Crystal; Space group; Method; Estimated minimum direct band gap [eV]
Fr₃UCl₆; C2/m, #12; ML-r2SCAN+rVV10; 1.4
Rh₇RuW₁₂O₄₈; P1, #1; ML-hybrid DFT (HSE06); 1.9
SrMg₅O₆; C2/m, #12; ML-hybrid DFT (HSE06); 5.3
KUI6; P-31m; ML-hybrid DFT (HSE06); 1.7
NaSbO₃; R-3, #148; ML-r2SCAN+rVV10; 3.7
LaMgTl₂Cl₁₁; C222₁, #20; ML-DFT (r2SCAN); 2.2
C₁₅H₁₃NO₅W; P-1, #2; ML-hybrid DFT (HSE06); 3.0
Cu₂InVS₄; Ama2, #40; ML-DFT (r2SCAN); 1.2
Mg11Ti4O16; C2; ML-hybrid DFT (HSE06); 1.8
Te₂SO₃; P2₁, #4; ML-DFT (r2SCAN); 2.5
YCo(CN)6; P63/mmc; ML-DFT (r2SCAN); 4.9
Ca₃Ce₂ThP₆; P2₁, #4; ML-r2SCAN+rVV10; 0.9